# Estimates from a network trained on simulations for materials that may not exist (not calculations)

PmTbKCl₆F in P-1, No. 2 by ML-HSE (remark: 4f levels left out) -> predicted band-gap energy 6.20 eV
K2ZnIn13AsS20 in Cmc21 by ML-HSE -> predicted band-gap energy 1.88 eV
BaLiCl₃ in Pnma, No. 62 by ML-HSE -> predicted band-gap energy 6.63 eV
Zr₂SiN₄ in P2₁2₁2₁, No. 19 by ML-G0W0 with spin-orbit coupling -> predicted band-gap energy 2.63 eV
BaBeNaF₄ in P2₁/m, No. 11 by ML-HSE -> predicted band-gap energy 1.95 eV
CuGd₂CsSeS₃ in Cmcm, No. 63 by ML-DD-RSH-CAM with spin-orbit coupling -> predicted band-gap energy 2.64 eV
CuMn₂Ba₃S₉ in Cmcm, No. 63 by ML-HSE -> predicted band-gap energy 0.00 eV
CaCO₃ in P4₁22, No. 91 by ML-HSE -> predicted band-gap energy 6.98 eV